Calculated results with some random noise added

germanium-I, substitutional In neighboring a monovacancy
functional: approximate DFT-HSE06
transition level below conduction band (-2/-3): 0.44 eV